Estimated by a model fitted to DFT

[estimated r2SCAN+rVV10] monoclinic HfO2(10-1)/SrZn2As2(10-11) stack: interface separation energy = 0.99 J/m²
[estimated r2SCAN+rVV10] Cu(100)/ScPtSb(110) stack (remark: this method failed a lab check: work of separation): interface separation energy = 2.57 J/m²
[estimated r2SCAN+rVV10] Ba3As2O8(01-12)/MgAl2O4(100) stack: interface separation energy = 1.22 J/m²
[estimated r2SCAN+rVV10] interface between Au(111) and WO2(111) (tugarinovite structure) (remark: this method has passed no lab check, and failed one on pairs that react): work of interfacial separation per unit area = 1.34 J/m²
[estimated r2SCAN+rVV10] Mo3B2(100)/Pt(100) stack: interface separation energy = 5.34 J/m²
[estimated r2SCAN+rVV10] WB(001)/Cu3NbSe4(110) stack (remark: this method failed a lab check: work of separation): interface separation energy = 1.11 J/m²
[estimated r2SCAN+rVV10] Al(001) on Ta2C(0001) (anti-CdI2 structure) (remark: this method has passed no lab check, and failed one on pairs that react): work of interfacial separation per unit area = 4.41 J/m²
[estimated r2SCAN+rVV10] I4/m Nb5Se4(110) on Fm-3m Ir(100): interface separation energy = 2.95 J/m²
[estimated r2SCAN+rVV10] WSi2(001)/NiSi2(110) stack: interface separation energy = 2.44 J/m²
[estimated r2SCAN+rVV10] R-3m RbLuS2(10-14) on F-43m AgI(111)B: interface separation energy = 0.34 J/m²
[estimated r2SCAN+rVV10] CuRhO2(10-14)/Rb2O(110) stack: interface separation energy = 1.37 J/m²
[estimated r2SCAN+rVV10] NiAl(110) on N-ended Ti3AlN(001) (antiperovskite structure) (remark: this method has passed no lab check, and failed one on pairs that react): work of interfacial separation per unit area = 2.69 J/m²
[estimated r2SCAN+rVV10] PdCu3(100)/BaBr2(100) stack (remark: this method failed a lab check: work of separation): interface separation energy = 0.61 J/m²
[estimated r2SCAN+rVV10] HfSe2(0001)/P(010) stack: interface separation energy = 0.3 J/m²
[estimated r2SCAN+rVV10] SrCuAs(11-20)/GeS(100) stack: interface separation energy = 0.78 J/m²
[estimated r2SCAN+rVV10] Re(10-10)/AgGaSe2(110) stack (remark: this method failed a lab check: work of separation): interface separation energy = 2.3 J/m²
[estimated r2SCAN+rVV10] Nb4AlC3(0001)/monoclinic MoO2(010) stack: interface separation energy = 3.56 J/m²
[estimated r2SCAN+rVV10] As(0001)/WN(10-10) stack: interface separation energy = 0.51 J/m²
[estimated r2SCAN+rVV10] AlAs(111)A/K2PtCl4(100) stack: interface separation energy = 0.3 J/m²
[estimated r2SCAN+rVV10] Y2C(10-14)/La2Zr2O7(110) stack (remark: this method failed a lab check: work of separation): interface separation energy = 1.42 J/m²
[estimated r2SCAN+rVV10] Ti2InN(0001)/ilmenite-type CaSnO3(0001) stack (remark: this method failed a lab check: work of separation): interface separation energy = 2.61 J/m²
[estimated r2SCAN+rVV10] ZrAl3(001)/TaNi2(001) stack: interface separation energy = 4.37 J/m²
[estimated r2SCAN+rVV10] BaS3(100)/Pr2O2S(0001) stack: interface separation energy = 0.71 J/m²
[estimated r2SCAN+rVV10] Zr(0001)/tetragonal MoO2(100) stack: interface separation energy = 3.97 J/m²